crystal	space group	method	result
ScZrRh	Cmcm	ML-DFT (r2SCAN)	ε″ (interband, 1 eV) 39.3
LaKGeSe2Te	Cmcm	ML-r²SCAN shifted to the HSE06 gap	limiting efficiency of a 0.5-micrometre-thick solar cell based on the direct absorption spectrum 23.8 %
AcSi3SbTeO8	R-3	ML-hybrid DFT (HSE06)	bandgap calculated with spin–orbit coupling (SOC) 3.55 eV
ScAlCr2O6	R3	ML-r²SCAN+U shifted to the HSE06 gap	refractive index at a wavelength of 589 nm 2.12